| Crystal | Theory | Remark | Effective work function [eV] |
|---|---|---|---|
| Cu3Rh on amorphous Al2O3 | ML-r2SCAN | a learned potential made the glass; this method failed a lab check | 4.32 |
| Mo3Ga gate electrode on a-HfO2, with 4.5 interfacial O atoms per nm² | ML-r2SCAN | a learned potential made the glass; this method failed a lab check | 4.44 |